Estimates, from a fitted model

For each compound: ML-estimated linear expansion coefficient [10⁻⁶/K]; ML-estimated atomic volume [Å³]
Li2Al2B2O7 | 11.2, 10.23
Ba3Ga2Ge4Se14 | 13.1, 28.4
KGaSi2O6 | 9.6, 12.82
Ba0.1Sr0.9Al2Si2O8 | 6.1, 13.60
cesium sodium scandium oxide Cs2NaScO3 (Cmme) | 21.4, 20.0
Al2O2(CO3) | 10.7, 9.42
Eu0.21Zr0.79 | 9.6, 26.5
Al-Ni-Pt-Cu compound Al1.036Ni0.916Pt0.0391Cu0.0069 | 13.6, 12.19